None of the values below was calculated or measured; each is a machine-learned estimate of what the named method would yield. Some random noise has been added.

With exchange and correlation described by ML-HSE06 hybrid DFT, the incremental interstitial binding energy for interstitial vanadium held at a vacant site bordered by four Al in substitutional positions in Si (remark: all defects neutral) is 2.11 eV.
ML-HSE06 hybrid DFT puts the sequential binding energy (energy with which the preformed neutral cluster holds one further neutral interstitial) for the Zr_i defect added to a vacancy whose nearest neighbours include two B in diamond cubic Si (Fd-3m, No. 227) at about 4.4 eV.
The value we adopt for the ML-HSE06 hybrid DFT binding energy of the complex (> 0 is attractive) for neutral pair from neutral constituents of the Ca_Ge-W_i complex in zincblende SiGe (compositionally ordered alloy) is 2.0 eV.
Question: For an extra F atom between lattice sites trapped by the dopant-decorated vacancy Si3V in α-germanium (remark: all defects neutral), what is the stepwise interstitial binding energy in ML-HSE06 hybrid DFT? Answer: 2.31 eV.
With the ML-HSE06 hybrid DFT functional, the overall binding energy for a single Zn3BeV defect in diamond-cubic Ge (Fd-3m) (remark: all defects neutral) works out to 3.3 eV.
The ML-HSE06 hybrid DFT pair binding energy (energy cost of separating the pair) for neutral defects for the strontium-manganese pair (Sr_Ge–Mnᵢ) in diamond-cubic germanium (Fd-3m) is 2.32 eV.
The association energy for neutral pair from neutral constituents (> 0 is attractive) for the Fe-P pair ($\mathrm{Fe_{Si}}$–$\mathrm{P_{Ge}}$) in zinc-blende Si$_{0.5}$Ge$_{0.5}$ (atomically ordered alloy), according to ML-HSE06 hybrid DFT, is 1.7 eV.
When interstitial Mo next to interstitial Nb in diamond cubic Si (Fd-3m) is treated with ML-HSE06 hybrid DFT, the binding energy (positive if they attract) (between neutral defects) is 0.9 eV.
The incremental binding energy (separate cluster and interstitial minus the combined complex, all neutral) obtained with ML-HSE06 hybrid DFT for the complex formed when interstitial Co joins a dopant-vacancy complex of composition CV in diamond-cubic Ge (Fd-3m) is 4.2 eV.
